| Crystal | Symmetry | Theory | Result |
|---|---|---|---|
| NaZrSnF₇ | Pmna, orthorhombic | ML-PBE0 | ion-clamped dielectric constant 2.50 |
| CdThMo₃O₁₂ | P6₃/m, hexagonal | ML-DFT (r2SCAN) | ion-clamped dielectric constant 3.58 |
| CsU2O6 | Imma | ML-r²SCAN and HSE06 | ion-clamped dielectric constant 3.96 |
| MgZnBr4 | I41cd | ML-DFT (r2SCAN) | r2SCAN electronic dielectric constant 2.95 |